Estimated by a model fitted to DFT

CuPd(110) on YAlO3(001) (orthorhombic perovskite structure)
functional: surrogate r2SCAN+rVV10
remark: this method failed a lab check: a work of adhesion's change between two substrates
ideal work of separation (W_sep): 1.5 J/m2

Imm2 Cu2SnTe3(010) on Fd-3m Si(110)
functional: surrogate r2SCAN+rVV10
remark: this method failed a lab check: work of separation
separation work: 1.3 J/m2

P63/mmc Hf(0001) on C2/m TaAs2(10-1)
functional: surrogate r2SCAN+rVV10
separation work: 3.1 J/m2

Tl(10-11) on RbN3(001)
functional: surrogate r2SCAN+rVV10
remark: this method failed a lab check: work of separation
separation work: 0.4 J/m2